{"formula": "CaMn3B2", "sg": "P6/mmm", "xc": "ML-DFT (r2SCAN)", "real dielectric function ε1(633 nm)": 1.8}
{"formula": "Ag3Hf3As8", "sg": "R-3m", "xc": "ML-DFT (r2SCAN)", "real dielectric function ε1(633 nm)": 3.5}
{"formula": "Y2MgIr5B2", "sg": "P4/mbm", "xc": "ML-DFT (r2SCAN)", "real dielectric function ε1(633 nm)": 7.3}
{"formula": "Eu6PC2", "sg": "No. 148", "xc": "ML-r2SCAN+rVV10", "real dielectric function ε1(633 nm)": 4.6}
{"formula": "Fe12Ga36CaSr2", "sg": "No. 160", "xc": "ML-DFT (r2SCAN)", "real dielectric function ε1(633 nm)": 4.0}
{"formula": "Rh2MgTi3Si3", "sg": "No. 189", "xc": "ML-DFT (r2SCAN)", "real dielectric function ε1(633 nm)": 2.6}
{"formula": "Y4AsP2S", "sg": "No. 10", "xc": "ML-DFT (r2SCAN)", "real dielectric function ε1(633 nm)": 8.6}
{"formula": "GdY2Sr6", "sg": "P6/mmm", "xc": "ML-DFT (r2SCAN)", "real dielectric function ε1(633 nm)": -6.1}
{"formula": "Al4Ti2ScYN", "sg": "No. 157", "xc": "ML-DFT (r2SCAN)", "real dielectric function ε1(633 nm)": 1.9}
{"formula": "Ra2Ba2Sb2F", "sg": "No. 139", "xc": "ML-r2SCAN+rVV10", "real dielectric function ε1(633 nm)": 10.0}
{"formula": "Pt3IrNi12", "sg": "No. 82", "xc": "ML-DFT (r2SCAN)", "real dielectric function ε1(633 nm)": -15.1}
{"formula": "BeAu3Mg4", "sg": "No. 166", "xc": "ML-DFT (r2SCAN)", "real dielectric function ε1(633 nm)": -29.2}